These calculated values have been blurred a little, so none is exact

formula & symmetry & case & method & remark & result \\
\hline
alpha-Al$_{2}$O$_{3}$ & R$\bar{3}$c & N$_{O}$–Mg$_{Al}$ pair & approximate hybrid DFT (HSE06) & - & pair binding energy (positive = bound) for (Mg$_{Al}$-N$_{O}$)[0] from Mg$_{Al}$[-1] + N$_{O}$[+1] 0.72 eV \\
monoclinic ZrO$_{2}$ & P2$_{1}$/c & Hf$_{Zr}$–Ca$_{Zr}$ pair & approximate hybrid DFT (HSE06) & the host may rearrange around Ca_Zr–Hf_Zr(0); the host may rearrange around Ca_Zr(0) & pair binding energy (positive = bound) for Fermi level at the host's own trapped hole's level -0.19 eV \\
Si-I & - & F$_{i}$–V$_{Si}$ pair & approximate hybrid DFT (HSE06) & - & pair binding energy (positive = bound) for (V$_{Si}$-F$_{i}$)[-1] from V$_{Si}$[0] + F$_{i}$[-1] 2.37 eV \\
ferroelectric orthorhombic HfO$_{2}$ & - & Si$_{Hf}$–N$_{O}$ pair & approximate hybrid DFT (HSE06) & some electrons of N_O–Si_Hf(-3) may be the host's own; N_O–Si_Hf(-6) may not be converged; some electrons of N_O–Si_Hf(-6) may be the host's own & (-3/-6) thermodynamic transition level above the valence band edge 5.11 eV \\
low quartz (SiO$_{2}$) & - & V$_{Si}$–Zr$_{Si}$ pair & approximate hybrid DFT (HSE06) & Zr_Si–v_Si(-2) can rearrange into a lower defect; Zr_Si–v_Si(-2) may not be converged; Zr_Si–v_Si can rearrange into a lower defect; the host may rearrange around v_Si(-2) & pair binding energy (positive = bound) for (Zr$_{Si}$-V$_{Si}$)[-2] from Zr$_{Si}$[0] + V$_{Si}$[-2] 2.49 eV \\
BN & F$\bar{4}$3m & V$_{N}$–C$_{B}$ pair & approximate hybrid DFT (HSE06) & C_B–v_N can rearrange into a lower defect; at or just beyond a band edge in HSE06 & (+3/+2) thermodynamic transition level above the valence band edge -0.62 eV \\
bixbyite In2O3 & Ia-3 & Mg on In's site next to interstitial F & approximate hybrid DFT (HSE06) & Mg_In–F_i can rearrange into a lower defect & (-1/-2) thermodynamic transition level above the valence band edge 1.57 eV \\
diamond-cubic Ge & Fd-3m & interstitial F next to interstitial O & approximate hybrid DFT (HSE06) & - & (+1/-1) thermodynamic transition level above the valence band edge 0.47 eV \\